{"compound": "Zr8Ge2PbC2N3", "space_group": "Pmn2_1, No. 31", "method": "ML-DFT-r2SCAN", "wavelength of the reflectance dip [nm]": 525}
{"compound": "Ca7Al3Tl2Pd intermetallic", "space_group": "Cmcm, No. 63", "method": "ML-DFT-r2SCAN", "wavelength of the reflectance dip [nm]": 477}
{"compound": "Sc4RuN2", "space_group": "R-3m", "method": "ML-DFT-r2SCAN", "wavelength of the reflectance dip [nm]": 467}
{"compound": "SrMo6Sn4 intermetallic", "space_group": "P-6, No. 174", "method": "ML-DFT-r2SCAN", "wavelength of the reflectance dip [nm]": 546}
{"compound": "LaPd4Bi intermetallic", "space_group": "F-43m, No. 216", "method": "ML-DFT-r2SCAN", "wavelength of the reflectance dip [nm]": 607}
{"compound": "LaMg3GaTeAu", "space_group": "Cmmm", "method": "ML-DFT-r2SCAN", "wavelength of the reflectance dip [nm]": 477}
{"compound": "SrLaAu2 intermetallic", "space_group": "Amm2, No. 38", "method": "ML-DFT-r2SCAN", "wavelength of the reflectance dip [nm]": 439}
{"compound": "Ta3Re intermetallic", "space_group": "Fm-3m, No. 225", "method": "ML-DFT-r2SCAN", "wavelength of the reflectance dip [nm]": 578}
{"compound": "TiBSe", "space_group": "Immm, No. 71", "method": "ML-DFT-r2SCAN", "wavelength of the reflectance dip [nm]": 559}
{"compound": "LuCoC", "space_group": "P42/mmc", "method": "ML-DFT-r2SCAN", "wavelength of the reflectance dip [nm]": 521}
{"compound": "Y2Hf3V3GeRh19", "space_group": "Amm2", "method": "ML-DFT-r2SCAN", "wavelength of the reflectance dip [nm]": 500}
{"compound": "La2FeZnSb", "space_group": "P4/mmm", "method": "ML-r2SCAN+rVV10", "wavelength of the reflectance dip [nm]": 537}
{"compound": "Ba5AgRh4 intermetallic", "space_group": "P4/mmm, No. 123", "method": "ML-DFT-r2SCAN", "wavelength of the reflectance dip [nm]": 473}
{"compound": "La4Y7As2P9", "space_group": "P2/c, No. 13", "method": "ML-r2SCAN+rVV10", "wavelength of the reflectance dip [nm]": 501}
{"compound": "AuPdIn", "space_group": "F-43m", "method": "ML-DFT-r2SCAN", "wavelength of the reflectance dip [nm]": 460}
{"compound": "Zr4Ag2AuIn", "space_group": "R-3m", "method": "ML-DFT-r2SCAN", "wavelength of the reflectance dip [nm]": 488}